ML-r²SCAN with HSE06 band edges gives a film of Ti2Cu3 on GaN(0001) (remark: this method failed a lab check) a Schottky barrier to the conduction band of 0.6 eV. ML-r²SCAN with HSE06 band edges predicts that PtGa2 on AlN(0001) (remark: this method failed a lab check) has a Schottky barrier to the conduction band of 2.8 eV. ML-r²SCAN with HSE06 band edges gives a film of V3Rh on Ga2AsP(110) (remark: this method failed a lab check) a Schottky barrier to the conduction band of 1.0 eV. ML-r²SCAN with HSE06 band edges gives a film of Ru2B3 on O-terminated diamond(110) (remark: this method failed a lab check) a Schottky barrier to the conduction band of 3.4 eV. ML-r²SCAN with HSE06 band edges gives a film of ZrNi2Ga on diamond(100) (remark: this method failed a lab check) a Schottky barrier to the conduction band of 4.2 eV. ML-r²SCAN with HSE06 band edges gives a film of IrSn on diamond(100) (remark: this method failed a lab check) a Schottky barrier to the conduction band of 4.6 eV. ML-r²SCAN with HSE06 band edges predicts that a film of VB2 on AlGaN2(000-1) (remark: this method failed a lab check) has a Schottky barrier to the conduction band of 1.6 eV. ML-r²SCAN with HSE06 band edges gives a film of Hf2Au on ZnSe(001) (remark: this method failed a lab check) a Schottky barrier to the conduction band of 0.9 eV.